Compound; Symmetry; Case; Functional; Remark; Result
AlZnBi3B4O13; P21/c; B-on-Al antisite defect; ML-r2SCAN with HSE06 band edges; further charges may be stable; ε(+/0) − E_v 0.94 eV
BaNi5Ga7; Imm2; (101) surface plane; ML-DFT (r2SCAN); -; γ_surf 1.03 J/m2
GeS2; Pbca; (411) surface plane; ML-DFT (r2SCAN); -; γ_surf 0.18 J/m2
NiTi2NbN5; R3m; -; ML-DFT (r2SCAN); -; predicted electronic band gap 0.00 eV
AlInNi3Sb3O11; P-1; -; ML-r2SCAN+U and HSE06; -; ε_∞ 4.43
a-Fe61P19Y14Zr6; -; -; ML-DFT (r2SCAN); "a learned potential made the glass; the modulus is about 15% above a fully relaxed glass's"; Young's modulus E 111 GPa
C13H11BrCuN3; Cmc21; -; ML-r2SCAN+rVV10; -; bulk modulus B 14.5 GPa
MoNi2Au; P4/mmm; -; ML-DFT (r2SCAN); -; Drude plasma energy ħΩ_p 5.70 eV
tetragonal TiAl(110)/tetragonal ZnGeP2(101); -; -; ML-r2SCAN+rVV10; this method failed a lab check; work of interfacial separation 2.10 J/m2
film of ZrSi on ZnO(000-1); -; -; ML-DFT (r2SCAN); -; interfacial energy -2.31 J/m2
CdGa2O4; Fd-3m; (100) surface plane; ML-r2SCAN+U+rVV10; -; ionization potential (IP) 6.19 eV
ThSi2TeS5; C2221; (021) surface, from the bulk band edges; ML-r2SCAN+rVV10; -; ionization potential (IP) 6.30 eV
SbSiAs4Te3; P-3; -; ML-DFT (r2SCAN); -; ion-clamped dielectric constant (r²SCAN) 11.6
Na3IrO3; I-43m; Ir vacancy; ML-r2SCAN with HSE06 band edges; further charges may be stable; ε(0/−) − E_v 1.41 eV
In0.75Ga0.25As0.5P0.5/Al0.125Ga0.875As0.1875Sb0.8125 heterojunction grown on InAs(001); -; -; ML-HSE06 + SOC; this method failed a lab check; barrier height for electrons going from In0.75Ga0.25As0.5P0.5 to Al0.125Ga0.875As0.1875Sb0.8125 0.54 eV
CsCoPaSe3; Cmcm; -; ML-r2SCAN+rVV10; -; hole effective mass m_h* 4.9 mₑ